These calculated values have been blurred a little, so none is exact

Q: What does approximate DFT-HSE06 give for vacancy-assisted diffusion of substitutional C on O sites in HfO₂ [P2₁/c, No. 14] (monoclinic, neutral charge state)?
A: The migration barrier (along [0 1 0]) is 2.61 eV.